Machine-learning estimates for real and hypothetical materials:

Sr2HfAg4O6 (C2, monoclinic), Ag_i center / ML-r²SCAN with HSE06 band edges (remark: further charges may be stable) / transition level ε(+/0) measured from the VBM: 2.18 eV
AgCuHgSiTe4 (I-4), In on Hg's site, in the growth that favours it most / ML-r²SCAN+rVV10 with HSE06 band edges (remark: further charges may be stable) / defect formation energy with EF halfway between the VBM and CBM: 0.43 eV
Cr(110) on Li2SiO3(100) (lithium metasilicate structure) / ML-r²SCAN+rVV10 (remark: this method failed a lab check) / work of separation W_sep: 0.67 J m-2
AsPd4In (F-43m) / ML-r2SCAN / plasma frequency ωp: 4.15 eV